tetragonal Ga3 Zr5 (P4/nmm, #129), (112) face by ML-r2SCAN → work function Φ 3.85 eV